Approximate values: calculated results with some random noise added.

The pairing energy (positive means attraction) for (Cᵢ-Fᵢ) (q = -1) formed from Cᵢ (q = 0) + Fᵢ (q = -1) for the (Fᵢ–Cᵢ) defect complex in 4H-carborundum, according to approximate HSE, is 0.37 eV.
Q: What is the approximate r²SCAN E_bind of the vacancy-impurity complex (attractive if > 0) for diffusion of rhodium-site magnesium via rhodium vacancies in fcc elemental rhodium? A: 0.1 eV.
The predicted (3−/0) transition level above the valence band for the (Va_Zr–Nb_Zr) defect complex in baddeleyite (zirconium(IV) oxide) (remark: the host may rearrange around Nb_Zr–v_Zr(0)), using approximate PBE0, is about 2.51 eV.
The E_f^vac obtained with approximate r²SCAN for Co migration by the vacancy mechanism in Au (Fm-3m, fcc, on Au's site, paired with a vacancy of Au) is 0.8 eV.
Evaluating the work of adhesion W_adh for rigid separation for the Ag(110)/1L InSe junction with approximate r²SCAN+rVV10 gives 0.03 J m-2.
The approximate HSE functional places the metastable (1+/2+) double donor level below the conduction band for the (Hᵢ–Si_Y) defect complex in bixbyite yttrium sesquioxide at 0.93 eV.
The pairing energy (positive means attraction) for neutral defects for the (Va_Si–P_C) defect complex in 4H-carborundum (remark: P_C–v_Si(0) can rearrange into a lower defect; P_C–v_Si can rearrange into a lower defect; v_Si can rearrange into a lower defect), according to approximate HSE, is 4.39 eV.
The short answer is that the approximate r²SCAN migration barrier for 3D percolation for migration of the helium interstitial in fcc nickel is 0.13 eV.
Estimated pairing energy (positive means attraction) for (O_C-P_Si) (q = +3) formed from O_C (q = +2) + P_Si (q = +1) for the (P_Si–O_C) defect complex in 4H-carborundum (approximate HSE): -1.4 eV.
Q: What is the approximate r²SCAN+rVV10 with HSE06 band edges conduction-band edge of the top layer above that of the bottom layer for PtSTe on In2Se3-oct (remark: unreliable, as it has next to no gap)? A: about 1.4 eV.
[approximate HSE] The (1+/2+) double donor level below the conduction band for As on Si's site next to As on Si's site in zinc-blende SiGe (F-43m, an ordered alloy) (remark: As_Si–As_Si(+2) can rearrange into a lower defect; As_Si–As_Si can rearrange into a lower defect) is about 0.59 eV.
Property: pairing energy (positive means attraction) for p-type limit, E_F = E_v; system: the (Va_P–Mg_Ga) defect complex in zinc-blende gallium monophosphide (F4̄3m) (remark: v_P can rearrange into a lower defect); approximate HSE value: 1.15 eV.
This section concerns the (Oᵢ–Si_La) defect complex in hexagonal lanthanum sesquioxide (P3̄m1), whose metastable acceptor ionization energy (1−/0) in approximate r²SCAN is about 0.77 eV.
For the 3C-SiC(110)/ScNi₂Ga interface (remark: this method failed its lab check), the approximate r²SCAN with HSE06 band edges Schottky barrier to the valence band is about 1.74 eV.
Note on Ag alloyed with Ba (T = 750 K): most negative segregation energy with approximate r²SCAN is about -1.75 eV.
For B in a void of the film (site 3, with 3 Ti, 4 Ge and 1 Si as neighbours) at a contact of amorphous Ti0.50(Si,Ge)0.50 on Si0.5Ge0.5, sample 16, the dopant segregation energy referenced to the bulk at the approximate r²SCAN (VASP, relaxed) level of theory is about 0.18 eV.
For reference, the approximate r²SCAN+rVV10 with HSE06 band edges valence-band edge of the film above that of the substrate for R-3c Ga2O3(01-12) on I4/mmm K2HgO2(101) is about 0.07 eV.
